Estimates, from a fitted model

ML-estimated energy gap [electron volts]:
Ru0.96Os0.04O2 (P4_2/mnm) | 0.55
AlN0.94As0.06 | 5.13
K2YAg4SBr7 | 2.39
Mn6W3Cl4O13 | 3.12
BaScAg0.4Cu0.6S3 | 2.08
SrLa2MoO7 | 3.07
Ag1.8Li0.2HgI4 | 2.27
Sb1.96Ir0.04WO6 | 2.17
In2Cu0.94Ni0.06AgSe4 | 1.07
Li2Cu2SnS4 | 1.79
K2C2Se7 | 2.43
Cs6Nb2HgSe9 | 2.16
CuW0.72Mo0.28O4 | 2.21
CaZr0.26Ti0.74O3 | 3.44
RbLu7Se11 | 1.82
AgPb0.21Sb0.79Se2 (Fm-3m) | 0.59
Cl0.1Br0.9 | 2.10
GdAgCdP2 | 0.97
BaMgGeSe4 | 2.48
CuGaSnSe4 | 1.27
NdLuFe2O6 | 1.89
Cd2I2O7 | 3.91
La3O34Sb10Sc3 | 3.67
CdTe0.44S0.56 | 1.63
YAgS2 (P-3m1) | 2.62
Bi1.5S1.4Sb0.5Se1.6 | 0.95
EuSrGeS4 | 2.34
Zn0.7Mn0.3Te | 2.14
ZrS0.2Se1.8 | 1.07
BiHI4 (Fd-3m) | 1.81
Ni0.2Co0.8Cl2 | 3.49
Rb2KVS4 | 2.28